Machine-learning estimates, not calculations

At the estimated r2SCAN+rVV10 level, Pd2Ge (10-10)/MgCu2 (100) shows a W_sep of 2.85 J/m^2.
At the estimated r2SCAN+rVV10 level, Ag2F (01-11)/PrCuS2 (001) (remark: this method failed a lab check: work of separation) shows a W_sep of 1.18 J/m^2.
According to estimated r2SCAN+rVV10, MgSe2 (100)/Pb2OClF (010) has a W_sep of 0.35 J/m^2.
At the estimated r2SCAN+rVV10 level, Ti6O (10-10)/V3Sn (100) shows a W_sep of 4.43 J/m^2.